{"formula": "Pb2B2O5", "sg": "P2_1/c", "xc": "ML-r2SCAN meta-GGA", "elastic constant C13 [GPa]": 31}